Approximate values from a learned model for possibly hypothetical materials:

[ML-DFT (r2SCAN)] ScAu2Ag (No. 63): reflectivity (650 nm) = 60 %
[ML-DFT (r2SCAN)] Hf3In (No. 223): electronic density of states at the Fermi level N(E_F) = 0.9 per eV per atom
[ML-DFT (r2SCAN)] Ti2FeSi6 (C222): imaginary part of the interband dielectric function at 2 eV = 21
[ML-DFT (r2SCAN)] Ba2ZnZrS5 (No. 36), at a temperature of 300 K: wavenumber below which vibrational modes carry 90% of the heat current = 115 cm-1
[ML-DFT (r2SCAN)] Hf4C3N (No. 221): mean ε2 over 800–2500 nm (interband only, no Drude term) = 12
[ML-r²SCAN shifted to the HSE06 gap] Ba3Sr3Zr4O14 (P-1): predicted absorption onset energy minus bandgap = 0.35 eV
[ML-DFT (r2SCAN)] Ba2CuNi2Ru7W9 (No. 99): shear-wave speed c_s = 2.2 km/s
[ML-DFT (r2SCAN)] La2Al4Zn4Ni4Pt3 (No. 59): cohesive energy including spin-orbit coupling = 4.3 eV per atom
[ML-r²SCAN+rVV10] Au(001) on Ni2B(101) (CuAl2 structure): equilibrium interfacial distance d_0 = 1.7 Å
[ML-DFT (r2SCAN)] Pd2P2O7 (No. 15): E(VB) − E(VB−1) = 0.01 eV
[ML-r²SCAN and r²SCAN+rVV10] OsAsS (No. 4): below-bandgap Fresnel reflectance = 0.35
[ML-DFT (r2SCAN)] La2Cu3In (Fmmm): lowest plasma frequency ω_p = 3.1 eV
[ML-DFT (r2SCAN)] La2Na2O2SeS (No. 99): universal anisotropy index (5G_V/G_R + K_V/K_R − 6) = 0.8
[ML-r²SCAN+rVV10] ruthenium aluminide (110)/Ti-terminated titanium silicon carbide (0001) (remark: this method failed a lab check): work of adhesion (capped at twice the metal surface energy) = 5 J m⁻²
[ML-DFT (r2SCAN)] Ti5Ge2C3 (No. 166): ρ × λ (best axis) = 14 ×10⁻¹⁶ Ω m²
[ML-r²SCAN+rVV10 shifted to the HSE06 gap] Ba3GaSb3 (No. 64): ideal solar cell efficiency for a 0.5 μm thick absorber with direct absorption only = 16 %